Li3InV2O8 (P4332) was studied in ML-DFT (r2SCAN), where its static dielectric constant κ equals 10.1.
Within ML-r²SCAN and HSE06, CoO5Sr2Tl (No. 36) is found to have a static dielectric constant κ of 17.9.
Within ML-r²SCANh, CdO9Sr3Ta2 (No. 164) is found to have a static dielectric constant κ of 56.7.
Within ML-DFT (r2SCAN), La3CuO2Se3 (Pnma) is found to have a static dielectric constant κ of 20.7.
NbSbO4 (C2/c) was studied in ML-hybrid DFT (HSE06), where its static dielectric constant κ equals 52.4.
BaSr2(AsO4)2 (R-3m) was studied in ML-DFT (r2SCAN), where its static dielectric constant κ equals 18.6.
Within ML-DFT (r2SCAN), cadmium metatantalate (CdTa2O6) (No. 162) is found to have a static dielectric constant κ of 22.8.
Within ML-r²SCAN and r²SCAN+rVV10, S4SiTl2 (No. 2) is found to have a static dielectric constant κ of 20.7.
Within ML-r²SCAN and r²SCAN+rVV10, Cl8Rb2Sr3 (No. 12) is found to have a static dielectric constant κ of 4.76.
Within ML-DFT (r2SCAN), Mg2Zr2WO6(BO3)2 (C2) is found to have a static dielectric constant κ of 17.5.
Within ML-DFT (r2SCAN), Lu3Mo3O38P9Pd (No. 2) is found to have a static dielectric constant κ of 8.6.
Within ML-DFT (r2SCAN), Ag2C2CaO6 (No. 148) is found to have a static dielectric constant κ of 9.2.
Within ML-r²SCAN and r²SCAN+rVV10, KMnS3Y (No. 63) is found to have a static dielectric constant κ of 10.3.
Ag2BiGaSe4 (No. 82) was studied in ML-r²SCAN and r²SCAN+rVV10, where its static dielectric constant κ equals 14.7.
K2P2Si (No. 72) was studied in ML-r²SCAN and r²SCAN+rVV10, where its static dielectric constant κ equals 9.0.
K(C2H5O2N)(NO3) (No. 9) was studied in ML-DFT (r2SCAN), where its static dielectric constant κ equals 4.81.
Within ML-r²SCANh, In2N4W (No. 62) is found to have a static dielectric constant κ of 14.0.
Within ML-r²SCAN+U, with HSE06's ε∞, Cr2O5Ti (No. 63) is found to have a static dielectric constant κ of 13.4.
Au2O4Zn (No. 187) was studied in ML-DFT (r2SCAN), where its static dielectric constant κ equals 10.8.
Within ML-r²SCAN and r²SCAN+rVV10, CaS2Sr (No. 166) is found to have a static dielectric constant κ of 10.5.
CsIn5Te8 (No. 3) was studied in ML-r²SCAN and r²SCAN+rVV10, where its static dielectric constant κ equals 12.4.
Ag3GaH6 (No. 2) was studied in ML-r²SCAN+U and HSE06, where its static dielectric constant κ equals 9.5.
C8H10FN3O5 (No. 15) was studied in ML-r²SCAN+U and HSE06, where its static dielectric constant κ equals 4.19.
Within ML-PBE0, Nd2O5Se2Ti2 (No. 139) is found to have a static dielectric constant κ of 40.7.
CeHf2O6 (No. 15) was studied in ML-hybrid DFT (HSE06), where its static dielectric constant κ equals 24.4.
Within ML-PBEsol+U, Ir3Mn4O18Sr8 (No. 166) is found to have a static dielectric constant κ of 19.4.
Ge2HN3 (No. 36) was studied in ML-r²SCANh, where its static dielectric constant κ equals 7.4.
Within ML-r²SCAN and r²SCAN+rVV10, HgC4N2H4Cl2 (No. 12) is found to have a static dielectric constant κ of 6.16.
Within ML-r²SCAN+rVV10 and HSE06, AuSi6H8O4·2H2O (No. 2) is found to have a static dielectric constant κ of 3.99.
Within ML-DFT (r2SCAN), B2CS (No. 122) is found to have a static dielectric constant κ of 9.2.
Within ML-PBE0, O6RaSnSrZr (No. 216) is found to have a static dielectric constant κ of 30.5.
Within ML-DFT (r2SCAN), B15C24N13 (No. 174) is found to have a static dielectric constant κ of 8.0.